ML-HSE06 predicts that TlBiW2O8 (P-1, triclinic) has a formation energy of -1.81 eV atom⁻¹.
ML-r²SCAN+rVV10 gives Zn2TiTe4 (I-4, tetragonal) a formation energy of -0.50 eV atom⁻¹.
ML-r²SCAN gives La10Ge4N3 (I4/mmm, tetragonal) a formation energy of -1.07 eV atom⁻¹.
ML-r²SCAN+rVV10 gives C10H22N2O (Cc, monoclinic) a formation energy of -0.19 eV atom⁻¹.
ML-r²SCAN predicts that AlSiPO6 (Pmn21, orthorhombic) has a formation energy of -2.80 eV atom⁻¹.
ML-r²SCANh predicts that Pb2HfGeO6 (R3m, rhombohedral) has a formation energy of -2.18 eV atom⁻¹.
ML-r²SCAN gives Sc2VO2 (I4/mmm, tetragonal) a formation energy of -2.55 eV atom⁻¹.
ML-r²SCAN+rVV10 gives KNa2Mg2F7 (I4/mmm, tetragonal) a formation energy of -3.46 eV atom⁻¹.